Estimates for ideal, clean interfaces

compound  theory  remark  ideal work of separation [J/m²]
Pmmn TaNi$_3$(001)/Cmcm Ca$_3$VN$_3$(001) junction  surrogate r2SCAN+rVV10  this method failed a lab check: work of separation  2.46
P63/mmc Ti3SiC2(0001) on Pm-3m HfRu(110)  surrogate r2SCAN+rVV10  -  4.62
P6$_3$/mmc CrSb(10$\bar{1}$0)/Pm$\bar{3}$m ScPt$_3$(100) junction  surrogate r2SCAN+rVV10  -  2.82
I4/mmm Hf$_3$Te$_2$(001)/R$\bar{3}$ MnTiO$_3$(0001) junction  surrogate r2SCAN+rVV10  this method failed a lab check: work of separation  0.52